Approximate values from a learned model for materials that may not exist (not first-principles results)

* intermetallic Mg₄Pd₂InNi (R3, no. 146): ML-r²SCAN elastic shear modulus 31 GPa
* yttrium selenide (Y₃Se₂) (C2/m, no. 12): ML-r²SCAN+rVV10 elastic shear modulus 37 GPa
* manganese copper tungsten oxide (Mn₃Cu₁₀W₃O₁₉) (I4mm, no. 107): ML-r²SCAN+U elastic shear modulus 32 GPa
* intermetallic Cu₃TaAl₈ (P4₂/m, no. 84): ML-r²SCAN elastic shear modulus 69 GPa
* intermetallic Y₃Zr₂In₃ (P-62m, no. 189): ML-r²SCAN+rVV10 elastic shear modulus 39 GPa
* Te6W6BrF (R-3): ML-r²SCAN+rVV10 elastic shear modulus 18 GPa
* intermetallic Li₇Mg₂ (P-31m, no. 162): ML-r²SCAN elastic shear modulus 7 GPa
* KY(CO₃)₂ (potassium yttrium carbonate) (C2/c, no. 15): ML-r²SCAN+rVV10 elastic shear modulus 26 GPa
* Nb7Zn6 (R-3m): ML-r²SCAN elastic shear modulus 89 GPa
* MgSiN₂ (magnesium silicon nitride) (I-42d, no. 122): ML-r²SCAN+rVV10 elastic shear modulus 110 GPa
* intermetallic Ga₈Sn (I4/mmm, no. 139): ML-GGA-PBEsol elastic shear modulus 9 GPa
* NiHfBr6 (P-31c): ML-r²SCAN+rVV10 elastic shear modulus 10 GPa
* lithium molybdenum nitride (Li₃MoN₃) (Cmc2₁, no. 36): ML-r²SCAN elastic shear modulus 52 GPa
* intermetallic Pu₂Rh₂In (R-3m, no. 166): ML-r²SCAN elastic shear modulus 30 GPa
* Zn₃Ag₃S₂I₂Br₃ (Fmmm, no. 69): ML-r²SCAN+rVV10 elastic shear modulus 10 GPa
* C₇H₁₃ClN₂S (P1, no. 1): ML-r²SCAN+rVV10 elastic shear modulus 5 GPa